Output of a DFT surrogate for real and hypothetical materials

ML-DFT (PBEsol) run on La₂Ga₅Cu₆Ge₃ (No. 155) finished: resistivity at 300 K = 22.5 μΩ cm
ML-r2SCAN meta-GGA run on TiNiRhCu (No. 47) finished: resistivity at 300 K = 14.1 μΩ cm
ML-DFT (PBEsol) run on Zn2InGe3 (Pmmn) finished: resistivity at 300 K = 22.7 μΩ cm
ML-r2SCAN meta-GGA run on CsCl-type HoCd finished: resistivity at 300 K = 26.1 μΩ cm
ML-r2SCAN meta-GGA run on Cu₃CrSe₄ (No. 215) finished: resistivity at 300 K = 81 μΩ cm
ML-r2SCAN meta-GGA run on Sc₂Zn (No. 189) finished: resistivity at 300 K = 90 μΩ cm
ML-r2SCAN meta-GGA run on BaCaCu (No. 63) finished: resistivity at 300 K = 35.1 μΩ cm
ML-r2SCAN meta-GGA run on Sr3Ge3Si (C2/m) finished: resistivity at 300 K = 87 μΩ cm
ML-DFT (PBEsol) run on Ti₅Cd₂Sn₃ (No. 166) finished: resistivity at 300 K = 56 μΩ cm
ML-DFT (PBEsol) run on SrMo2As2 (I4/mmm) finished: resistivity at 300 K = 45.6 μΩ cm
ML-r2SCAN meta-GGA run on KIn (No. 162) finished: resistivity at 300 K = 70 μΩ cm
ML-DFT (PBEsol) run on NpRh₄Al₈ (No. 139) finished: resistivity at 300 K = 42.7 μΩ cm
ML-r2SCAN meta-GGA run on SrLa₄MgSc₄N₈ (No. 1) finished: resistivity at 300 K = 56 μΩ cm
ML-DFT (PBEsol) run on Y₃Al (No. 221) finished: resistivity at 300 K = 74 μΩ cm
ML-r2SCAN meta-GGA run on V₅Pd₄P₄ (No. 87) finished: resistivity at 300 K = 97 μΩ cm
ML-DFT (PBEsol) run on AmP (Fm-3m) finished: resistivity at 300 K = 35.2 μΩ cm